However they are worded, all statements below give machine-learned estimates of the named method's results, not calculations or measurements. Some random noise has been added.

The segregation energy (best interface site versus semiconductor bulk, negative values favour pile-up) for one hydrogen atom in an interstitial position sitting between the PtGa2 film and the Si (111) surface (remark: an idealized interface), according to estimated r²SCAN, is -1.0 eV.
What does estimated r²SCAN give for the interface segregation energy (lowest-energy interface site minus semiconductor bulk site) of the Sn/Si (111) heterointerface hosting an interstitial hydrogen atom (remark: an idealized interface)? about -1.0 eV.
In the case of Er3Si5 on Ge (100) with one sodium atom in an interstitial position at the interface (remark: an idealized interface), the segregation energy from estimated r²SCAN is -0.79 eV.
The estimated r²SCAN result for the best-site segregation energy of a single hafnium interstitial at the a-Al2Ti2O7/Si (100) interface (remark: an idealized interface; a learned potential made the glass) is about -2.30 eV.
Within estimated r²SCAN, the best-site segregation energy for one selenium atom in place of a host Ge atom at the junction of Cd and Ge (100) (remark: an idealized interface) comes to -2.09 eV.
Density functional theory with estimated r²SCAN puts the best-site segregation energy for the niobium interstitial in the interfacial region of Hf3Si2/Ge (111) (remark: an idealized interface) at -3.5 eV.
We consider YSi on SiGe (110) with titanium at an interstitial site at the interface (remark: an idealized interface), for which the estimated r²SCAN segregation energy per atom (most stable interface position minus a position inside the semiconductor) is -1.1 eV.
Property: dopant segregation energy (positive if the dopant prefers the semiconductor interior to every interface site); system: an interface between V3Sn and Si (110) containing interstitial palladium (remark: an idealized interface); estimated r²SCAN value: -2.0 eV.
If estimated r²SCAN is used for a single antimony atom replacing Si at the interface of Pt (fcc) on SiGe (100) (remark: an idealized interface), the resulting dopant segregation energy is about -0.8 eV.
[estimated r²SCAN] The interface segregation energy for magnesium on a host lattice site at the Si (100) face beneath a layer of V2B3 (relaxed from COD 1510956) (remark: an idealized interface) is -3.3 eV.
Turning to an extra oxygen atom between lattice sites at the junction of a-HfTiO4 and Si (100) (remark: an idealized interface; a learned potential made the glass), the estimated r²SCAN bulk-to-interface transfer energy (dopant energy at the best interface site minus that in the semiconductor) amounts to 0.07 eV.
The estimated r²SCAN data give the bulk-to-interface segregation energy for the zinc interstitial at the ScB2 (relaxed from COD 1510831)/Si (100) interface (remark: an idealized interface) as about -1.71 eV.
Property: best-site segregation energy (interface minus semiconductor interior); system: an extra platinum atom between lattice sites at the Yb/Si (111) interface (remark: an idealized interface); estimated r²SCAN value: -3.0 eV.
Applied to a-Sc0.9Hf0.1O1.55 on Si (100) with an extra titanium atom between lattice sites at the interface (remark: an idealized interface; a learned potential made the glass), estimated r²SCAN gives the segregation energy (minimum dopant energy over interface sites minus its energy within the semiconductor) as -1.4 eV.
With estimated r²SCAN, the best-site segregation energy (interface minus semiconductor interior) for beryllium on a host lattice site at the plane of contact between a-Al0.6Nd0.4O1.5 and Si (100) (remark: an idealized interface; a learned potential made the glass) is -1.73 eV.
Question: For the FeB4/Si (110) heterointerface hosting the C_i defect (remark: an idealized interface), what is the segregation energy (dopant energy at the best interface site minus that inside the semiconductor) in estimated r²SCAN? Answer: -1.7 eV.
